Output of a DFT surrogate for possibly hypothetical materials

| formula | method | interface energy [J/m²] |
|---|---|---|
| Ge (111)–Pt$_3$Si interface | ML-DFT-r2SCAN | -0.03 |
| CdS (10-10)–HfSn interface | ML-DFT-r2SCAN | -0.39 |
| CdZnTe$_2$ (001)–Y$_3$Au$_2$ interface | ML-DFT-r2SCAN | -0.96 |
| 4H-SiC (0001)–GdB$_2$ interface | ML-DFT-r2SCAN | 1.51 |
| Cd$_2$SeTe (110)–HfIr$_3$ interface | ML-DFT-r2SCAN | 1.09 |
| AlGaAs$_2$ (001)–GdB$_6$ interface | ML-DFT-r2SCAN | 0.66 |
| ZrSi on GaN(10-10) | ML-DFT-r2SCAN | 1.02 |
| 3C-SiC (100)–RhGe interface | ML-DFT-r2SCAN | 1.24 |
| YAs on Ga2AsSb(110) | ML-DFT-r2SCAN | 0.74 |
| InGaAs$_2$ (001)–ScCo interface | ML-DFT-r2SCAN | -0.17 |
| Ge (111)–La$_4$Rh$_3$ interface | ML-DFT-r2SCAN | -0.71 |
| H-terminated diamond (111)–Nb$_3$Te interface | ML-DFT-r2SCAN | 0.22 |
| CaGe on Ga2AsP(001) | ML-DFT-r2SCAN | -0.22 |
| TaMoN on ZnS(001) | ML-DFT-r2SCAN | -0.08 |
| Nb4N5 on GaAs(110) | ML-DFT-r2SCAN | 1.71 |
| ZnSe (001)–PdGe interface | ML-DFT-r2SCAN | 1.05 |
| AlN (0001)–Ta$_3$B$_4$ interface | ML-DFT-r2SCAN | 2.70 |
| InGaAs$_2$ (110)–LaGe interface | ML-DFT-r2SCAN | -0.54 |
| Ge (110)–Pd$_5$In$_3$ interface | ML-DFT-r2SCAN | 0.54 |
| WNi4 on Si(110) | ML-DFT-r2SCAN | -0.56 |
| InAlAs$_2$ (001)–NiSi$_2$ interface | ML-DFT-r2SCAN | 0.93 |
| diamond (110)–IrSi interface | ML-DFT-r2SCAN | 4.02 |
| AlN (000-1)–Pt$_3$In interface | ML-DFT-r2SCAN | 1.68 |
| α-Ga$_2$O$_3$ (11-20)–ZrCu$_5$ interface | ML-DFT-r2SCAN | -2.05 |